Predictions of a model fitted to DFT for materials that may not exist.

Task: estimate the ML-r²SCAN result for RbRa2IO6 in R-3.
Answer: predicted energy band gap 3.47 eV

Q: What does ML-r²SCAN give for Th3Ni4In13 in Pm-3n?
A: The predicted energy band gap is 0.00 eV.